Estimates, from a fitted model

Table. ML-estimated volume per atom [Å³].
VCdBiSe5 = 26.3
Li3Rb3Y2V6O21 = 15.29
SiTe4Cl = 32.1
Na2MgSnS4 = 23.0
Rb2Cu(TeS3)2 = 27.6
LiAuSe = 19.68
PTiV = 13.65
Pd2GaCu = 13.70
Zn2InCl6 = 26.4
Nb4Cd2PdO12 = 12.37
TiSb2O7 = 11.96
K(NNa3)NNa2 (Pnma) = 23.4
NdCu0.95Ni0.05Si (P6_3/mmc) = 19.86
CsC4SO3Cl9 = 23.6
YbSi0.2Ge1.8Ru2 (I4/mmm) = 17.01
Ba2IBrN2 = 29.5